Estimates, from a fitted model

Re: ML-estimated elastic constant C44 of Tl2Sn2S7
It's 14.1 GPa.